Estimated by a model fitted to DFT

V6Si5(011) [Ibam] on a Ti2GaN(10-10) [P63/mmc] substrate | ML-predicted r²SCAN+rVV10 | work per unit area to separate the interface into two free surfaces 2.19 J/m2
Zn(0001) [P63/mmc] on a V3Sb(100) [Pm-3n] substrate | ML-predicted r²SCAN+rVV10 | work per unit area to separate the interface into two free surfaces 2.74 J/m2
Sr(0001) [P63/mmc] on a ZrO2(111) [Fm-3m] substrate | ML-predicted r²SCAN+rVV10 (remark: this method failed a lab check: work of separation) | work per unit area to separate the interface into two free surfaces 0.9 J/m2
Pt2Si3(0001) [P63/mmc] on a SrCN2(11-20) [R-3m] substrate | ML-predicted r²SCAN+rVV10 (remark: this method failed a lab check: work of separation) | work per unit area to separate the interface into two free surfaces 1.17 J/m2
Fe3Al(100) [Fm-3m] on a CuFeO2(01-12) [R-3m] substrate | ML-predicted r²SCAN+rVV10 (remark: this method failed a lab check: work of separation) | work per unit area to separate the interface into two free surfaces 2.03 J/m2
P63/mmc Co(0001) on R-3m Ba3V2O8(0001) | ML-predicted r²SCAN+rVV10 (remark: this method failed a lab check: work of separation) | work per unit area to separate the interface into two free surfaces 0.43 J/m2
F-43m GaAs(110) on I41/a SrZnF4(001) | ML-predicted r²SCAN+rVV10 | work per unit area to separate the interface into two free surfaces 0.79 J/m2
Ag(111) [Fm-3m] on a CuInS2(101) [I-42d] substrate | ML-predicted r²SCAN+rVV10 (remark: this method failed a lab check: work of separation) | work per unit area to separate the interface into two free surfaces 1.14 J/m2